compound, symmetry, case, method, E_sol relative to the pure solute element [eV]
Os, I41/amd, dilute La solute, ML-DFT (r2SCAN), 4.32